Rb2AgRuS2Br15 (space group Pca21) / ML-r2SCAN+rVV10 / largest spin moment within a sphere: 1.21 μB